Surrogate-model predictions

ML-predicted r²SCAN+rVV10 predicts that the PbS (110)/SrHfO3 (001) interface has a work of separation of 1.06 J/m².
ML-predicted r²SCAN+rVV10 gives the Ta2AlC (0001)/Ti5Se4 (100) interface a work of separation of 2.18 J/m².
ML-predicted r²SCAN+rVV10 gives Be (0001) on top of Ca-terminated CaSnO3 (010) (orthorhombic perovskite structure) (remark: this method failed a lab check: a work of adhesion's change between two substrates) a work of separation of 1.48 J/m².
ML-predicted r²SCAN+rVV10 predicts that the AgInSe2 (101)/MgCl2 (0001) interface has a work of separation of 0.15 J/m².
ML-predicted r²SCAN+rVV10 predicts that the PtSi (100)/InN (11-20) interface (remark: this method failed a lab check: work of separation) has a work of separation of 2.7 J/m².
ML-predicted r²SCAN+rVV10 predicts that the ZrRh3 (100)/Ba3MgNb2O9 (01-11) interface (remark: this method failed a lab check: work of separation) has a work of separation of 2.65 J/m².
ML-predicted r²SCAN+rVV10 gives the Be (0001)/WP2 (111) interface a work of separation of 2.49 J/m².
ML-predicted r²SCAN+rVV10 gives the Au (110)/NaF (100) interface (remark: this method failed a lab check: work of separation) a work of separation of 0.44 J/m².
ML-predicted r²SCAN+rVV10 gives the Nb3Ge (111)/TaSi2 (0001) interface a work of separation of 3.91 J/m².
ML-predicted r²SCAN+rVV10 gives Pt (111) on top of N-terminated Ta2N (11−21) (ε-Fe2N structure) (remark: this method has passed no lab check, and failed one on pairs that react) a work of separation of 3.11 J/m².
ML-predicted r²SCAN+rVV10 gives the Ta2C (10-10)/WB2 (10-12) interface a work of separation of 5.33 J/m².
ML-predicted r²SCAN+rVV10 gives Pm-3m LaCd(110) on Pnma SrSnO3(010) (remark: this method failed a lab check: work of separation) a work of separation of 2.94 J/m².
ML-predicted r²SCAN+rVV10 gives TiN(001) on IrO2(101) (rutile structure) (remark: this method has passed no lab check, and failed one on pairs that react) a work of separation of 2.82 J/m².
ML-predicted r²SCAN+rVV10 predicts that the Cu2HgGeS4 (110)/HfS2 (0001) interface has a work of separation of 0.24 J/m².
ML-predicted r²SCAN+rVV10 gives the Nb2B3 (010)/Mg2SiO4 (100) interface (remark: this method failed a lab check: work of separation) a work of separation of 1.4 J/m².
ML-predicted r²SCAN+rVV10 predicts that the LiI (110)/KBiS2 (10-14) interface has a work of separation of 0.33 J/m².